a cubic KMnF₃ (111)/orthorhombic Sr₂Sn (101) junction was studied in ML-r2SCAN+rVV10 (remark: this method failed a lab check), where its work of separation equals 1.58 J/m².